Estimates from a network trained on simulations for materials that may not exist (not calculations)

According to ML-r²SCAN, Co2Ga8Ru3 (space group P3212) has an ε_2 at 633 nm of 17.9.
At the ML-r²SCAN level, AuCuPd6Tl4 (space group P2) shows an ε_2 at 633 nm of 18.8.
At the ML-r²SCAN level, Ca2Rh4PtSb3 (space group P-4m2) shows an ε_2 at 633 nm of 15.2.
At the ML-r²SCAN level, Ag4AuPt (space group P21/c) shows an ε_2 at 633 nm of 12.2.
According to ML-r²SCAN, MnS4SnZn (space group Imma) has an ε_2 at 633 nm of 1.7.
At the ML-r²SCAN level, Mg3Sr4 (space group R-3) shows an ε_2 at 633 nm of 6.6.
At the ML-r²SCAN level, Au4Ga4Sr3 (space group Immm) shows an ε_2 at 633 nm of 12.1.
According to ML-r²SCAN, RhAuZn (space group P63/mmc) has an ε_2 at 633 nm of 21.5.